Estimated by a model fitted to DFT

We ran estimated r2SCAN+rVV10 on Pa-3 CoS2(100) on P4/nmm CaHI(001) (remark: this method failed a lab check: work of separation) and found that its work of separation is 0.35 J/m². We ran estimated r2SCAN+rVV10 on Fd-3m MgAl2O4(100) on R3m CsGeI3(11-20) and found that its work of separation is 0.6 J/m². When Fm-3m ZrN (100) on P-4m2 InGaAs2 (100) [zincblende (110)] is calculated with estimated r2SCAN+rVV10 (remark: this method failed a lab check: work of separation), the work of separation is 1.22 J/m². We ran estimated r2SCAN+rVV10 on Fd-3m LuRh2(100) on Im-3m Fe(110) and found that its work of separation is 3.87 J/m². We ran estimated r2SCAN+rVV10 on P63/m Nb3Se4 (10-10) on I-4 ZnGa2S4 (100) (remark: this method failed a lab check: work of separation) and found that its work of separation is 0.91 J/m². We ran estimated r2SCAN+rVV10 on P2/c ScTaO4(11-1) on I4/mmm Sr4P2O(001) and found that its work of separation is 0.93 J/m². When Pm-3m YAg (110) on Pm-3m TbZn (110) is calculated with estimated r2SCAN+rVV10, the work of separation is 2.35 J/m². When R32 Ni3Se2 (10-11) on Fd-3m ScNi2 (111) is calculated with estimated r2SCAN+rVV10, the work of separation is 2.97 J/m². We ran estimated r2SCAN+rVV10 on Fd-3m Si (100) on I41/a BaWO4 (001) and found that its work of separation is 0.82 J/m². We ran estimated r2SCAN+rVV10 on P63/mmc Ti2GaN (0001) on P-6m2 NbN (10-10) and found that its work of separation is 4.96 J/m². When Fm-3m Ag (111) on Fm-3m Tl2PtCl6 (111) is calculated with estimated r2SCAN+rVV10 (remark: this method failed a lab check: work of separation), the work of separation is 0.86 J/m². When I4/mmm Pa (110) on Pm-3m LuPd (111) is calculated with estimated r2SCAN+rVV10, the work of separation is 3.21 J/m². When I41/a SrMoO4 (101) on P3221 SiO2 (01-11) is calculated with estimated r2SCAN+rVV10, the work of separation is 0.65 J/m². When P42/mmc PtS (101) on P63/mmc InSe (0001) is calculated with estimated r2SCAN+rVV10, the work of separation is 0.28 J/m². We ran estimated r2SCAN+rVV10 on Pm-3m YB6(111) on Im-3m V(100) and found that its work of separation is 3.5 J/m². When Pm-3m TmAu (111) on P63/mmc BN (0001) is calculated with estimated r2SCAN+rVV10 (remark: this method failed a lab check: work of separation), the work of separation is 0.63 J/m². When P63/mmc V2AlC(0001) on Pm-3m Ni3Si(111) is calculated with estimated r2SCAN+rVV10, the work of separation is 5.5 J/m². When Pnma SrZnO2 (100) on P-3m1 ZrSe2 (0001) is calculated with estimated r2SCAN+rVV10, the work of separation is 0.33 J/m². We ran estimated r2SCAN+rVV10 on Pnma PtSi (011) on Pm-3m LaAlO3 (110) (remark: this method failed a lab check: work of separation) and found that its work of separation is 1.47 J/m². We ran estimated r2SCAN+rVV10 on Cmcm ZrSi (001) on Fm-3m HfB12 (110) and found that its work of separation is 3.58 J/m². When P63/mmc Ti3SiC2 (0001) on P-3m1 MgBe2N2 (0001) is calculated with estimated r2SCAN+rVV10 (remark: this method failed a lab check: work of separation), the work of separation is 3.36 J/m². We ran estimated r2SCAN+rVV10 on Pnma NiGe (001) on Fm-3m InTe (100) and found that its work of separation is 1.02 J/m². When Pb (001) on a Sr-terminated SrHfO3 (101) substrate is calculated with estimated r2SCAN+rVV10 (remark: this method failed a lab check: a work of adhesion's change between two substrates), the work of separation is 0.66 J/m². We ran estimated r2SCAN+rVV10 on P4/mbm YB4 (100) on P6322 Ni3N (11-21) and found that its work of separation is 2.94 J/m². We ran estimated r2SCAN+rVV10 on P63/mmc Zr (10-10) on P4/mmm K2PdCl4 (111) (remark: this method failed a lab check: work of separation) and found that its work of separation is 2.31 J/m². We ran estimated r2SCAN+rVV10 on Fd-3m Bi2Ru2O7 (111) on Cc Ga2S3 (010) (remark: this method failed a lab check: work of separation) and found that its work of separation is 0.87 J/m². When Pm-3m AuZn (110) on Fm-3m BaF2 (110) is calculated with estimated r2SCAN+rVV10 (remark: this method failed a lab check: work of separation), the work of separation is 0.63 J/m². We ran estimated r2SCAN+rVV10 on Fm-3m Mg2Si(111) on P63/mmc WSe2(0001) and found that its work of separation is 0.48 J/m². When P6/mmm TaB2(10-12) on I41md NbP(103) is calculated with estimated r2SCAN+rVV10, the work of separation is 2.93 J/m². We ran estimated r2SCAN+rVV10 on Fm-3m La (111) on Cc Cu2SiS3 (010) (remark: this method failed a lab check: work of separation) and found that its work of separation is 2.33 J/m². We ran estimated r2SCAN+rVV10 on Pnma IrGe (001) on Ima2 Ca2Ga2O5 (010) (remark: this method failed a lab check: work of separation) and found that its work of separation is 1.58 J/m². When Pm-3m NiAl(110) on Fm-3m LaS(100) is calculated with estimated r2SCAN+rVV10, the work of separation is 1.86 J/m².